Provenance: each value below was estimated by a machine-learned model emulating the named method, and none was calculated or measured. Some random noise has been added.

In this work, the trapping energy (energy released when the neutral cluster binds one more neutral interstitial) for a monovacancy with one Mg substituted in its first shell in Si (Fd-3m) with an extra Hf atom between lattice sites attached at the ML-HSE06 level is 2.85 eV.
For the As_Ge substitutional defect placed at the CaAg-on-Ge(001) interface (remark: an idealized interface), ML-r2SCAN gives the interfacial dopant segregation energy as -2.3 eV.
The table lists the ML-r2SCAN+rVV10 interfacial work of separation for a film of Fe(110) on rock salt-type NaCl(110) with Si at an areal density of 9.1 nm^-2 at the interface (remark: this method failed a lab check: a work of adhesion's change between two substrates) as 0.5 J/m².
ML-r2SCAN puts the bulk-to-interface segregation energy for the Ag interstitial at the buried interface of Ta (bcc)-covered Ge(111) (remark: an idealized interface) at -1.1 eV.
In the ML-HSE06 description of the Ru interstitial bound to a monovacancy with one Mg substituted in its first shell in germanium, the interstitial detachment energy (cost of moving the added interstitial far from the cluster, all species neutral) is about 2.8 eV.
The ML-HSE06 result for the binding energy (drop in energy from two distant neutral defects to one neutral pair) of substitutional Y on the In site next to a vacancy on the In sublattice in In2O3 is -0.4 eV.
Within ML-HSE06, the pair dissociation energy (energy needed to split the neutral pair into isolated neutral defects) for Y2O3 with the Sb_O substitutional defect sitting right next to F on the O sublattice comes to 2.92 eV.
We consider the Pd(001)-on-ZrO2(-111) (baddeleyite structure) interface carrying F at 0.83 monolayer coverage (remark: this method failed a lab check: a work of adhesion's change between two substrates), for which the ML-r2SCAN+rVV10 work of separation (relaxed, with the impurity staying on whichever surface gives the lower energy) is about 1.93 J/m2.
With exchange and correlation described by ML-r2SCAN+rVV10, the impurity-modified work of separation for Cd(0001) in contact with rhenium diboride-type ReB2(10-10) across an interface containing S at a dose of 5.6e14 cm^-2 (remark: this method has passed no lab check, and failed one on pairs that react) is 1.20 J/m².
This section concerns Pt(111) in contact with ZrO2(210) (polar orthorhombic hafnia structure) across an interface containing 1.4e15 atoms/cm² of B (remark: not checked against measurements), whose work of separation after relaxation in ML-r2SCAN is about 1.9 J/m².
For the segregation energy per dopant atom for an extra Hf atom between lattice sites at an interface site in the NiGe/Si(001) stack (remark: an idealized interface), the ML-r2SCAN value is -3.02 eV.
Method: ML-r2SCAN; property: relaxed work of separation; structure: a film of Ag(111) on Ta-ended TaB2(0001) (aluminium diboride structure) with 1.7 atoms/nm² of O at the interface (remark: not checked against measurements); value: 1.9 J/m².
For a system consisting of one Mg atom in place of a host Si atom at the interface between Pt (fcc) and Si(001) (remark: an idealized interface), the ML-r2SCAN segregation energy per atom (most stable interface position minus a position inside the semiconductor) is -3.3 eV.
ML-r2SCAN predicts the segregation energy for an interstitial O atom placed at the Bi-on-SiGe(001) interface (remark: an idealized interface) to be -0.2 eV.
What does ML-r2SCAN give for the film-substrate work of separation (including relaxation, with the impurity remaining on the surface where it is more stable) of the interface between W(110) and rock salt-type TiC(001) containing 1.3e15 atoms/cm² of C (remark: not checked against measurements)? about 2.4 J/m2.
Note that the ML-r2SCAN relaxed separation energy per unit area for Ru(0001) in contact with GeO2(0001) (quartz structure) across an interface containing an amount of C equivalent to 0.38 ML (remark: not checked against measurements) is 0.1 J/m2.
Here the bulk-to-interface transfer energy (dopant energy at the best interface site minus that in the semiconductor) for Mg substituting for Si at the Si(001) face beneath a layer of Ti5Sn3 (remark: an idealized interface) is given by ML-r2SCAN as -2.98 eV.
Applied to TiO2 (P42/mnm) containing Mo occupying one Ti site and a vacancy left by a missing Ti atom as nearest neighbours, ML-HSE06 gives the defect binding energy (pair and separate parts all uncharged, positive means bound) as 2.75 eV.
